Task: estimate the ML model of a learned potential result for amorphous Sr–Al–Si–O (20.4 at.% Sr, 14 at.% Al, 8.1 at.% Si and 57.5 at.% O).
Answer: mass density ρ_m 3.6 g/cm^3

Task: estimate the ML-r2SCAN meta-GGA result for amorphous GeCN:H (32 at.% Ge, 6 at.% C, 18 at.% N and 44 at.% H, mass density 1.886 g cm⁻³) (remark: a learned potential made the glass).
Answer: static relative permittivity 9

Task: estimate the ML-r2SCAN+rVV10 result for Ho₂Cr₂C₃(010) (space group C2/m, No. 12).
Answer: surface energy per unit area 2.1 J m-2

Task: estimate the ML-r2SCAN meta-GGA result for Ni in dilute solid solution in Mo (space group P4₁32, No. 213).
Answer: ΔH_sol (elemental solute reference) 0.3 eV